Estimates, from a fitted model

Columns: ML-estimated fundamental gap [eV]; ML-estimated bulk modulus [GPa]
Bi$_{1.9}$Si$_{0.1}$Te$_3$ | 0.23, 34.5
tetragonal Ge$_{0.99}$Sn$_{0.01}$S$_2$ [P4$_2$/nmc, #137] | 2.58, 31.3
Cs$_{0.4}$K$_{1.6}$Te | 2.76, 13.2
Ca$_2$YVO$_6$ | 3.00, 108
Ga$_{1.88}$Fe$_{0.12}$O$_3$ | 4.09, 196
K2Ge(AsSe3)2 [P-3] | 1.61, 18.5
TaCuGeS4 | 1.11, 49.3
Cs$_{0.06}$Rb$_{2.94}$NaMo$_2$O$_8$ | 4.71, 30.3